Surrogate-model predictions

[estimated r²SCAN+rVV10] I4/mmm Hf3Te2(001) on Fm-3m Rh(111): work of interfacial separation = 1.55 J/m^2
[estimated r²SCAN+rVV10] I4/mmm Y2BiO2(103) on Pm-3m AuZn(110): work of interfacial separation = 1.33 J/m^2
[estimated r²SCAN+rVV10] ScSe(100) grown on Sb2S3(100) (remark: this method failed a lab check: work of separation): work of interfacial separation = 0.94 J/m^2
[estimated r²SCAN+rVV10] P42/mnm V8N(100) on P63/mmc WSe2(0001) (remark: this method failed a lab check: work of separation): work of interfacial separation = 1.52 J/m^2
[estimated r²SCAN+rVV10] Pnma TiB(210) on Fm-3m SrSe(100) (remark: this method failed a lab check: work of separation): work of interfacial separation = 1.29 J/m^2
[estimated r²SCAN+rVV10] AlInP2(112) [zincblende (110)] grown on LaScO3(001): work of interfacial separation = 1.73 J/m^2
[estimated r²SCAN+rVV10] NaI(110) grown on RuAl2(111): work of interfacial separation = 0.47 J/m^2
[estimated r²SCAN+rVV10] R-3m RbLuS2(10-11) on P-3m1 MgAl2C2(10-11): work of interfacial separation = 0.57 J/m^2
[estimated r²SCAN+rVV10] Ti(0001) grown on WTe2(001): work of interfacial separation = 1.86 J/m^2
[estimated r²SCAN+rVV10] Hf2Si(211) grown on LaBi(100): work of interfacial separation = 1.78 J/m^2
[estimated r²SCAN+rVV10] NdMg2(111) grown on Ti3SiC2(0001): work of interfacial separation = 3.36 J/m^2
[estimated r²SCAN+rVV10] CrB4(101) grown on HoMg(110): work of interfacial separation = 3.3 J/m^2
[estimated r²SCAN+rVV10] ScAl3(110) grown on CoGe(100): work of interfacial separation = 2.9 J/m^2
[estimated r²SCAN+rVV10] Cu(111)/La2O3(0001) interface (remark: this method failed a lab check: a work of adhesion's change between two substrates): work of separation (WoS) = 0.91 J/m^2
[estimated r²SCAN+rVV10] Au(100) grown on KHoS2(0001) (remark: this method failed a lab check: work of separation): work of interfacial separation = 0.39 J/m^2
[estimated r²SCAN+rVV10] Ti5Al2C3(0001) grown on cubic C(111) (remark: this method failed a lab check: work of separation): work of interfacial separation = 7.01 J/m^2
[estimated r²SCAN+rVV10] Nb2GaC(0001) grown on CoSn2(100): work of interfacial separation = 3.03 J/m^2
[estimated r²SCAN+rVV10] Pb(111) grown on SrAu2O4(112) (remark: this method failed a lab check: work of separation): work of interfacial separation = 2.14 J/m^2
[estimated r²SCAN+rVV10] Pm-3m YbHg(110) on C2/m CuAl(001): work of interfacial separation = 2.47 J/m^2
[estimated r²SCAN+rVV10] LaAsTe(100) grown on KBrO3(11-20): work of interfacial separation = 0.7 J/m^2
[estimated r²SCAN+rVV10] Ta5B6(010) grown on AuSn4(010): work of interfacial separation = 2.16 J/m^2
[estimated r²SCAN+rVV10] Nb2Se(001) grown on Ti2GaN(10-11): work of interfacial separation = 1.64 J/m^2
[estimated r²SCAN+rVV10] P-4m2 InGaP2(001) [zincblende (100)] on Pm-3m BaSnO3(100): work of interfacial separation = 1.57 J/m^2
[estimated r²SCAN+rVV10] Ta4AlC3(0001) grown on AlN(0001)A (remark: this method failed a lab check: work of separation): work of interfacial separation = 4.21 J/m^2